Surrogate-model predictions

Task: estimate the ML-estimated r2SCAN+rVV10 result for P42/mnm RuO2(100) on Pm-3m AuZn(110).
Answer: work of separation per unit area 1.9 J m⁻²

Q: What does ML-estimated r2SCAN+rVV10 give for the TiSi2(001) (Cmcm)/rutile IrO2(101) interface?
A: The work of separation per unit area is 4.3 J m⁻².

Q: What does ML-estimated r2SCAN+rVV10 give for the cubic Co2MnGa(110)/tetragonal MoSi2(001) interface?
A: The work of separation per unit area is 3.8 J m⁻².

Task: estimate the ML-estimated r2SCAN+rVV10 result for Pm-3m Cu3Au(110) on Ama2 Sr2GeSe4(010) (remark: this method failed a lab check: work of separation).
Answer: work of separation per unit area 1 J m⁻²

Task: estimate the ML-estimated r2SCAN+rVV10 result for the hexagonal Dy(0001)/cubic MgPd(100) interface.
Answer: work of separation per unit area 3.4 J m⁻²

Q: What does ML-estimated r2SCAN+rVV10 give for the β′-TaRu(101)/fcc Au(100) interface?
A: The work of separation per unit area is 3.6 J m⁻².

Q: What does ML-estimated r2SCAN+rVV10 give for the antiperovskite Ti3AlN(100)/orthorhombic CrB(111) interface?
A: The work of separation per unit area is 3.9 J m⁻².

Q: What does ML-estimated r2SCAN+rVV10 give for Pnma Co2Si(100) on Cmmm CdUO4(010) (remark: this method failed a lab check: work of separation)?
A: The work of separation per unit area is 2.3 J m⁻².